Calculated results with some random noise added

approximate HSE predicts that the fluorine-vacancy pair (F$_{O}$–V$_{N}$) in sinoite (Si$_2$N$_2$O) (remark: F_O–v_N(+4) may not be converged; F_O–v_N can rearrange into a lower defect; at or just beyond a band edge in HSE06) has a charge-state transition level (4+/2+) referenced to the VBM of -0.48 eV.

approximate HSE predicts that the fluorine-germanium pair (F$_{O}$–Ge$_{Y}$) in bixbyite Y$_2$O$_3$ has a charge-state transition level (2+/0) referenced to the VBM of 3.5 eV.

approximate HSE predicts that Ga on Zr's site next to a vacancy of O in monoclinic ZrO2 in P21/c has a charge-state transition level (2+/+) referenced to the VBM of 0.25 eV.

approximate HSE gives the silicon-titanium pair (Si$_{Al}$–Ti$_{Al}$) in wurtzite AlN in No. 186 a charge-state transition level (2+/+) referenced to the VBM of 3.08 eV.

approximate HSE predicts that the aluminum-zirconium pair (Al$_{Hf}$–Zr$_{Hf}$) in monoclinic HfO$_2$ in No. 14 has a charge-state transition level (0/-) referenced to the VBM of 1.21 eV.